Please note that all values here are machine-learned estimates of the indicated method's results, not actual calculations or measurements. Some random noise has been added.

Based on ML-predicted r2SCAN, the dopant segregation energy (best interface site relative to the semiconductor interior, negative if the interface is preferred) for Mg substituting for Si where a-Ca₀.₈Ge₀.₂O₁.₂ meets SiGe (001) (remark: an idealized interface; a learned potential made the glass) is estimated at -0.3 eV.
If you need the E_b (neutral pair from neutral constituents, positive if bound) for the (La_Zn–Ru_Zn) defect complex in zincblende zinc monoselenide, ML-predicted HSE06 gives about 1.4 eV.
The E<sub>bind</sub> (neutral pair from neutral constituents, positive if bound) obtained with ML-predicted HSE06 for Cr<sub>W</sub>–Si<sub>W</sub> in 2H-tungsten diselenide is about 0.40 eV.
Turning to interstitial Nb added to a vacant site bordered by three Be in substitutional positions in Si-I (remark: all defects neutral), the ML-predicted HSE06 binding energy of the added interstitial amounts to about 1.8 eV.
For the segregation energy (final minus initial energy as the dopant leaves the semiconductor interior for the best interface site) of the C_Si substitutional defect at the interface between Er (hcp) and Si (001) (remark: an idealized interface), ML-predicted r2SCAN yields -1.51 eV.
The short answer is that the ML-predicted r2SCAN minimum segregation energy (interface minus semiconductor interior, at the most favourable site) for one vanadium atom in an interstitial position in the interfacial region of Cr (bcc)/Ge (111) (remark: an idealized interface) is about -3.10 eV.
The ML-predicted r2SCAN result for the work of separation after relaxation of an overlayer of Pd (111) on HfO₂ (101) (tetragonal zirconia type) with O impurities at 1.3e15 cm⁻² at the buried interface (remark: not checked against measurements) is 0.2 J m⁻².
The predicted bulk-to-interface transfer energy (dopant energy at the best interface site minus that in the semiconductor) for interstitial Au located at the Ge (111)/CuSe₂ (relaxed from COD 4105298) boundary (remark: an idealized interface), using ML-predicted r2SCAN, is -2.3 eV.
The ML-predicted r2SCAN+rVV10 data give the relaxed work of separation (impurity left on the energetically preferred surface) for a film of TiN (001) on fluorite-structured NiSi₂ (110) with 7.3 atoms/nm² of S at the interface (remark: this method has passed no lab check, and failed one on pairs that react) as about 1.54 J m⁻².
The ML-predicted HSE06 prediction for the binding energy of the complex (neutral defects, isolated defects minus complex) of the B–Sb complex (B_Ge–Sb_Ge) in diamond-cubic germanium (Fd3̄m) is 1.3 eV.
We consider the Pt (001)/zircon-structured HfSiO₄ (100) boundary decorated with O at 4.3 atoms per nm² (remark: this method failed a lab check: a work of adhesion's change between two substrates), for which the ML-predicted r2SCAN+rVV10 work of separation (relaxed separated slabs minus the joined interface, per unit area, with the impurity on its preferred side) is 1.32 J m⁻².
Next is the Pt (111)/SiO₂ (101) (α-cristobalite type) interface with an amount of C equivalent to 0.50 ML (remark: this method failed a lab check: a work of adhesion's change between two substrates), where ML-predicted r2SCAN+rVV10 puts the work of separation (relaxed separated slabs minus the joined interface, per unit area, with the impurity on its preferred side) at 0.4 J m⁻².
What does ML-predicted r2SCAN+rVV10 give for the relaxed work of separation of a film of Pt (001) on rutile-structured IrO₂ (110) with 9.0 atoms of Si per square nanometre at the interface (remark: this method has passed no lab check, and failed one on pairs that react)? 4.1 J m⁻².
Property: interface segregation energy; system: an extra Zn atom between lattice sites at the interface of Sb (arsenic type) on SiGe (110) (remark: an idealized interface); ML-predicted r2SCAN value: -1.42 eV.
ML-predicted HSE06 predicts the binding energy (positive if they attract) (between neutral defects) for the Zr_i-Sn_Si complex in Si-I to be about 0.5 eV.
The short answer is that the ML-predicted r2SCAN+rVV10 work of separation (relaxed, with the impurity staying on whichever surface gives the lower energy) for the Pb (001)/Si-terminated A15-structured Mo₃Si (110) junction incorporating an amount of S equivalent to 3/4 ML (remark: this method has passed no lab check, and failed one on pairs that react) is 0.5 J m⁻².
The ML-predicted HSE06 result for the binding energy of the complex for neutral defects (positive if bound) of Mg on Si's site next to interstitial N in ZrSiO4 (I41/amd) is 3.5 eV.
